P (No. 2), substitutional O dopant by ML-r2SCAN+rVV10 with HSE06 band edges (remark: further charges may be stable) => (-/0) thermodynamic transition level above the valence band edge 1.5 eV
Ir (No. 225), dilute limit of Pt doping by ML-DFT-r2SCAN => E_sol relative to the pure solute element 0.3 eV
B5BaNO7 (No. 33) by ML-DFT-r2SCAN => compression modulus 126 GPa
HgSb2 (No. 33) by ML-r2SCAN and r2SCAN+rVV10 => high-frequency dielectric constant ε∞ 17
Tl2AcGaTe4 (I-4), Ac vacancy by ML-r2SCAN+rVV10 with HSE06 band edges (remark: further charges may be stable) => (-/0) thermodynamic transition level above the valence band edge 0.1 eV
BInZr (No. 164) by ML-DFT-r2SCAN => rigidity modulus 64 GPa
CsCuSe3U (No. 63) by ML-r2SCAN+rVV10 => electron effective mass 3 m_0
CuAgIn2 (P4/mmm) by ML-DFT-r2SCAN => predicted E_gap 0.0 eV
Cu2Ni4O2Sr3 (No. 146) by ML-DFT-HSE06 => predicted E_gap 0.0 eV
a-Ga0.7Ti0.3O1.65/Si3Ge heterojunction by ML-r2SCAN with hybrid band edges (remark: a learned potential made the glass; this method failed a lab check) => electron tunneling barrier 0.5 eV
arsenic in ruthenium at 600 K by ML-DFT-r2SCAN => ΔG_seg at grain boundaries -1.0 eV
AgGeHf2In2Te4 (No. 1) by ML-DFT-HSE06 => predicted E_gap 0.0 eV
BeP6Zn2 (No. 33), (010) face, from the bulk band edges by ML-r2SCAN+rVV10 => ionization potential (IP) 5.2 eV
InMgRhZr (No. 216), Zr vacancy by ML-DFT-HSE06 (remark: further charges may be stable) => (-/0) thermodynamic transition level above the valence band edge 0.1 eV
Lu3O6Sc (No. 148), Lu–Sc antisite pair, charge: 0 by ML-DFT-r2SCAN => energy required to interchange two atoms on nearby lattice sites 0.4 eV
Heusler Co2MnSn(111)/orthorhombic CuSbS2(001) interface by ML-r2SCAN+rVV10 with HSE06 band edges (remark: this method failed a lab check) => n-SBH 0.7 eV
Ba2BiCa3Fe2O11Pd2 (No. 141) by ML-r2SCAN+U => electron effective mass 1.5 m_0
1T-TaSe2/1L-phosphorene junction by ML-r2SCAN+rVV10 with HSE06 band edges (remark: this method failed a lab check) => n-SBH 1.1 eV
Ti3Ga on InP(001) by ML-r2SCAN with HSE06 band edges (remark: this method failed a lab check) => n-SBH 0.3 eV
Mn4S5O5 (C2/c) by ML-DFT (LDA) => rigidity modulus 37 GPa
Co16Sn5C12 (P-6m2), (0001) surface by ML-DFT-r2SCAN => surface formation energy 0.5 J/m²
zircon GdO4V by ML-r2SCAN+U (remark: without LO-TO splitting) => maximum zone-center phonon frequency (no LO-TO splitting) 906 cm^-1
Co8Cu3Ga2Ge5Zn (No. 6), (001) face by an ML model of the study of adsorption in HSE06 (starting from r2SCAN's structures) => hybrid-DFT (HSE06) adsorption energy for *O 0.6 eV
GeO (No. 29), Sb substitutional on Ge by ML-r2SCAN+rVV10 with HSE06 band edges (remark: further charges may be stable) => (-/0) thermodynamic transition level above the valence band edge 1.8 eV